rhodium iridium oxide Rh2Ir2O7 (Fd-3m)
functional: ML-DFT-r2SCAN
energy of the lowest non-ferromagnetic order relative to the ferromagnetic state: 4 meV per magnetic atom